Machine-learning estimates.

When Tl2C2Se5 (Cmcm) is calculated with ML-r²SCAN + spin-orbit coupling, the spin-splitting energy ΔE (VB) is 0.0 meV. We ran ML-DFT (r2SCAN) on NiMn8 (I4/mmm) and found that its degree of spin polarization of the current is 9 %. When KPrMo2O8 (C2/c) is calculated with ML-hybrid DFT (HSE06) (remark: 4f levels left out), the predicted energy gap including spin-orbit interaction is 4.9 eV. When Mg2ScAgSe3S (I4/mcm) is calculated with ML-DFT (r2SCAN), the highest zone-centre LO frequency is 373 cm-1. When CsPrV4O12 (P21) is calculated with ML-DFT (r2SCAN), the VB1–VB2 splitting is 0.00 eV. We ran ML-DFT (r2SCAN) on Ba4Pt3Pd (Pmm2) and found that its minimum Drude plasma frequency over polarization directions is 1.0 eV. We ran ML-r²SCAN+rVV10 on Cs3Ag2HgCl9 (P-3m1) and found that its ε_2^inter(1.5 eV) is 1.7. We ran ML-DFT (r2SCAN) on RaScGaGePbO7 (P3m1) and found that its cohesive energy E_c is 5.3 eV atom⁻¹.